* Y3ONTe2 (C2/m): ML-r²SCAN frequency of the highest polar LO mode 639 1/cm
* Sn6TaOF15 (Cc): ML-r²SCAN frequency of the highest polar LO mode 741 1/cm
* CaCo2F6 (P-31m): ML-r2SCAN+U and HSE06 frequency of the highest polar LO mode 505 1/cm
* CaCoN3 (C2/m, #12): ML-r2SCAN and HSE06 frequency of the highest polar LO mode 1972 1/cm
* SrMgO2 (P3121, #152): ML-r²SCAN frequency of the highest polar LO mode 710 1/cm
* Na3YbCl6 (R3): ML-r2SCAN+rVV10 and r2SCAN frequency of the highest polar LO mode 287 1/cm
* Na8Ga7BTe7SeS8 (P1): ML-r2SCAN+rVV10 and r2SCAN frequency of the highest polar LO mode 604 1/cm
* Mg10ZnNiO12 (C2/m, #12): ML-r²SCAN frequency of the highest polar LO mode 692 1/cm
* CdAg2MnV2O8 (P-3, #147): ML-r2SCAN+U and HSE06 frequency of the highest polar LO mode 915 1/cm
* PbCrO4 (P21/c, #14): ML-r²SCAN frequency of the highest polar LO mode 975 1/cm
* RbSiF5 (C2/c, #15): ML-r²SCAN frequency of the highest polar LO mode 897 1/cm
* Mg3Sc4Pt9O24 (P-1): ML-r²SCAN frequency of the highest polar LO mode 751 1/cm
* BaCdHf7O16 (R3, #146): ML-r²SCAN frequency of the highest polar LO mode 749 1/cm
* Ba3CoLu2O9 (P1, #1): ML-r2SCAN+U and PBEsol+U frequency of the highest polar LO mode 701 1/cm
* Al2OF5 (P1, #1): ML-r2SCAN+U and HSE06 frequency of the highest polar LO mode 1019 1/cm
* Pb2LuTaO6 (P21/c, #14): ML-r²SCAN frequency of the highest polar LO mode 725 1/cm
* Zn2In2Ga2SiTe4Se7 (R-3, #148): ML-r2SCAN+rVV10 and r2SCAN frequency of the highest polar LO mode 426 1/cm
* Pt2GeSe6 (C2/m, #12): ML-r2SCAN+rVV10 and r2SCAN frequency of the highest polar LO mode 251 1/cm
* Ni2Nb2O7 (P21/c, #14): ML-r2SCAN+U and HSE06 frequency of the highest polar LO mode 914 1/cm
* Ge3Ir2Se3 (R-3, #148): ML-r²SCAN frequency of the highest polar LO mode 282 1/cm
* SnH (Fmm2, #42): ML-r2SCAN and r2SCAN+rVV10 frequency of the highest polar LO mode 1993 1/cm
* NiHfO3 (R-3, #148): ML-r²SCAN frequency of the highest polar LO mode 688 1/cm
* CsY4Se4O6 (I4/m, #87): ML-r²SCAN frequency of the highest polar LO mode 629 1/cm
* W2Se3S (R-3): ML-r2SCAN+rVV10 and r2SCAN frequency of the highest polar LO mode 406 1/cm
* Mg2Si3O8 (C2/m, #12): ML-r²SCAN frequency of the highest polar LO mode 989 1/cm
* LaPdAsO6 (P312): ML-r²SCAN frequency of the highest polar LO mode 712 1/cm
* LiCu4B10C10N10I5 (P-1, #2): ML-r²SCAN frequency of the highest polar LO mode 1955 1/cm
* CsAuF6 (R-3, #148): ML-r²SCAN frequency of the highest polar LO mode 658 1/cm
* Bi4Te3Se3 (R3m, #160): ML-r2SCAN+rVV10 and r2SCAN frequency of the highest polar LO mode 168 1/cm
* MgMnMo2Rh2O12 (P-1): ML-r2SCAN+U and HSE06 frequency of the highest polar LO mode 897 1/cm
* Ba2Cd(BO3)2 (C2/m, #12): ML-r²SCAN frequency of the highest polar LO mode 1329 1/cm
* Ba2TaN3 (Cmc21): ML-r²SCAN frequency of the highest polar LO mode 866 1/cm